Compound & Space group & Functional & Ranganathan–Ostoja-Starzewski anisotropy index \\
\hline
triclinic Y15Sc6CrCo6O48 & P1 & ML-r2SCAN+U & 0.165 \\